Rough figures, taken from calculations and perturbed at random

At the approximate r2SCAN level, diffusing Li interstitials [+1] in GeO2 (rutile) shows a hopping barrier for long-range diffusion (along [0 0 1]) of 0.03 eV.

According to approximate HSE06, Zr on the La sublattice immediately neighbouring a vacant La site in hexagonal La2O3 (remark: the host may rearrange around Zr_La–v_La(-4); Zr_La–v_La(-4) may not be converged) has a complex binding energy for total charge -4 of 0.08 eV.

At the approximate HSE06 level, F on the O sublattice next to the V_O defect in orthorhombic Si2N2O shows a +1/-1 ionization level above the VBM of 3.44 eV.

At the approximate HSE06 level, a complex of an empty O lattice site and B at a site normally held by Mg at nearest-neighbour separation in MgO (Fm-3m) (remark: B_Mg–v_O can rearrange into a lower defect) shows a binding energy for E_F pinned at mid-gap of 0.17 eV.

According to approximate HSE06, a Si_N substitution next to Ti replacing a Si atom in beta-Si3N4 (P63/m) has a +1/0 thermodynamic level below the CBM of 3.35 eV.

At the approximate HSE06 level, B substituting for C paired with substitutional N on the C sublattice in beta-SiC shows a transition level above valence band (+1/0) of 0.27 eV.

According to approximate HSE06, a N atom occupying an O site next to a P atom occupying a Si site in ZrSiO4 (I41/amd) has a depth of the +1/0 level below the CBM of 4.94 eV.

At the approximate r2SCAN level, interstitial Au atoms in the +1 charge state in In2O3 (Ia-3) (bixbyite) shows a long-range migration barrier (in all three dimensions) of 0.35 eV.

At the approximate HSE06 level, Ca on the Al sublattice with Si at a site normally held by Al as its nearest neighbour in w-AlN shows a ε(+1/0) referenced to the valence band edge of 0.61 eV.

At the approximate r2SCAN level, Ta_int in the +5 charge state in Y3Al5O12 (Ia-3d) (garnet) (remark: In r2SCAN a form with the displaced host atom further from the guest, or the host further rearranged, lies up to 0.5 eV below the lowest compact form) shows an activation energy for migration (in all three dimensions) of 2.02 eV.

According to approximate HSE06, an Au atom occupying a Si site paired with a Na_i interstitial in diamond cubic Si (Fd-3m) has a binding energy of the complex formed via Au_Si(0) + Na_i(+1) → Au_Si–Na_i(+1) of 0.2 eV.

At the approximate r2SCAN level, interstitially diffusing In with charge +3 in ZnTe (zinc-blende) (remark: In r2SCAN a form with the displaced host atom further from the guest, or the host further rearranged, lies up to 0.9 eV below the lowest compact form) shows an activation energy for migration (in all three dimensions) of 0.52 eV.

According to approximate HSE06, an extra C atom between lattice sites immediately neighbouring Ge at a site normally held by C in C (Fd-3m) has a (+1/0) level measured from the valence band maximum of 0.71 eV.

At the approximate HSE06 level, La on the Hf sublattice and the Ta-on-Hf substitution on neighbouring sites in HfO2 (Pca21) (remark: some electrons of La_Hf–Ta_Hf(-4) may be the host's own; La_Hf–Ta_Hf(-4) may not be converged; some electrons of Ta_Hf(-3) may be the host's own) shows a binding energy (positive if they attract) (La_Hf(-1) + Ta_Hf(-3) → La_Hf–Ta_Hf(-4)) of 0.08 eV.

At the approximate r2SCAN level, mobile interstitial Ni with charge 0 in bulk 2H-WSe2 shows a migration barrier (within the (0 0 1) plane) of 1.64 eV.

According to approximate HSE06, the Sn_Ga substitutional defect and Si occupying one Ga site side by side in β-Ga2O3 has a binding energy (positive if they attract) (Si_Ga(+1) + Sn_Ga(+1) → Si_Ga–Sn_Ga(+2)) of -0.2 eV.

According to approximate HSE06, B at a Si site in alpha-quartz SiO2 (P3221) has a location of ε(+1/0) above the valence band edge of -0.01 eV.

According to approximate HSE06, a nearest-neighbor pair of the As vacancy and a C_As substitution in cubic GaAs (remark: v_As can rearrange into a lower defect) has a pair binding energy for a Fermi level at the conduction band's bottom of -0.49 eV.

According to approximate HSE06, substitutional Nb on the Zr site adjacent to one Si atom in place of a host Zr atom in monoclinic ZrO2 (remark: some electrons of Nb_Zr–Si_Zr(-2) may be the host's own) has a transition level above valence band (-2/-3) of 5.21 eV.

At the approximate HSE06 level, Li on Zn's site next to a vacancy of Zn in wurtzite ZnO shows a 0/-1 level, VBM-referenced of 0.83 eV.

At the approximate HSE06 level, the nearest-neighbour configuration of one Al atom in place of a host Si atom and P on the Si sublattice in hafnon (HfSiO4) (remark: Al_Si–P_Si(-2) has rearranged away from the named sites; Al_Si–P_Si(-4) has rearranged away from the named sites; some electrons of Al_Si–P_Si(-4) may be the host's own) shows a ε(-2/-4) referenced to the valence band edge of 6.95 eV.

According to approximate HSE06, one Sc atom in place of a host Hf atom and one Ta atom in place of a host Hf atom side by side in Hf0.5Zr0.5O2 in hafnia's polar orthorhombic form, with Hf and Zr in alternate (001) planes has a fixed-charge binding energy (q = +1) of 0.29 eV.

At the approximate HSE06 level, the Si_Y substitutional defect as a nearest neighbour of Hf on the Y sublattice in cubic Y2O3 (Ia-3) shows a defect-pair binding energy for Hf_Y(-1) + Si_Y(-1) → Hf_Y–Si_Y(-2) of 0.81 eV.

According to approximate HSE06, one Cu atom in an interstitial position adjacent to Ga on the Al sublattice in alpha-Al2O3 has a transition level above valence band (+2/+1) of 2.81 eV.

At the approximate HSE06 level, the N_P-O_P pair in zinc-blende InP shows a neutral binding energy of 0.13 eV.

According to approximate HSE06, a complex of Mg at a Ga site and a H interstitial in zinc-blende GaP (F-43m) has a fixed-charge binding energy for Mg_Ga(-1) + H_i(+1) → Mg_Ga–H_i(0) of 0.66 eV.

At the approximate HSE06 level, interstitial S, q = 0 in GaN (P63mc) (wurtzite) shows a migration barrier (within the (0 0 1) plane) of 0.84 eV.

According to approximate HSE06, F on S's site next to O on S's site in bulk 2H-MoS2 has a ε(0/-1) − E_V of 1.47 eV.

According to approximate HSE06, Mn on interstitial sites in charge state +3 in LiTaO3 (rhombohedral, unpaired electrons: 4) has an activation energy for migration (within the (0 0 1) plane) of 1.69 eV.

According to approximate HSE06, the Be_B-Mg_B complex in bulk hexagonal BN (remark: Be_B–Mg_B(-1) has rearranged away from the named sites; Be_B–Mg_B(-2) has rearranged away from the named sites) has a E(-1/-2) − E_VBM of 3.01 eV.

At the approximate HSE06 level, Sb_int [+1] in SiGe (ordered zinc-blende) (remark: In r2SCAN a form with the displaced host atom further from the guest, or the host further rearranged, lies up to 0.2 eV below the lowest compact form; In r2SCAN the search met a form with two or more host atoms on other elements' sites, 1.3 eV under the path's top) shows a migration barrier (in all three dimensions) of 1.05 eV.

At the approximate HSE06 level, substitutional S on the O sublattice diffusing with a O vacancy, q = +2 in litharge-type SnO shows a migration enthalpy (within the (0 0 1) plane) of 0.62 eV.